Compound & Symmetry & Theory & Average interband ε₂ between 800 and 2500 nm \\
\hline
Ga-Pd-Al compound GaPd2Al10 & Cmcm & ML-r²SCAN & 87.4 \\